Surrogate-model predictions for possibly hypothetical materials.

With ML-r2SCAN+rVV10, we obtain for monolayer GaS on Al(100) a unrelaxed work of separation of 0.27 J/m².

Calculations on FeCu3Mn4 [R-3m] with ML-DFT (r2SCAN) yield a shear modulus of 54 GPa.

With ML-DFT (r2SCAN), we obtain for Pd2CoIn [I4/mmm] a plasma frequency of 5.39 eV.

With ML-r2SCAN+U, we obtain for Ni2(OH)3F [C2/m] a predicted band gap of 3.51 eV.

With ML-DFT (r2SCAN), we obtain for Fe5Al3Ge2 [Cmcm] a bulk modulus of 128 GPa.

With ML-RPBE, we obtain for the (10-14) surface of HfTaC2 [R-3m] an adsorption energy of H by RPBE of 0.16 eV.

With ML-DD-r2SCANH with spin-orbit coupling, we obtain for K3Rb4Sc2P3O14 [P-3m1] a predicted band gap of 7.97 eV.

Calculations on the N_S defect in CuMg2GaS4 [I-42m] with ML-hybrid DFT (HSE06) (remark: further charges may be stable) yield a transition level above valence band (0/-1) of 1.03 eV.

Calculations on La2Ni3NbPd4 [P-4m2] with ML-DFT (r2SCAN) yield a bulk modulus of 129 GPa.

With ML-r2SCAN+U and HSE06, we obtain for BaTbFeCuB2O8 [Pmm2] an electronic permittivity of 3.65.

Calculations on a (100) slab of CaBi3 [Im-3] with ML-DFT (r2SCAN) yield a surface energy of 0.36 J/m².

With ML-r2SCAN with HSE06 band edges, we obtain for the GaN (0001)–ZrTe3 interface (remark: this method failed a lab check) an electron barrier of 0.36 eV.